Surrogate-model predictions

* orthorhombic Hf1 O2 (space group Pca21, #29), Te–vacancy pair moving on the O sublattice, polar orthorhombic, net charge 0: ML-estimated DFT-HSE06 migration barrier 3.12 eV
* baddeleyite (ZrO2), Cl-for-O substitution paired with a Li-for-Zr substitution: ML-predicted DFT-HSE06 E_bind (Cl_O^{+1} + Li_Zr^{+1} → (Cl_O-Li_Zr)^{+2}, isolated defects minus complex) 1.92 eV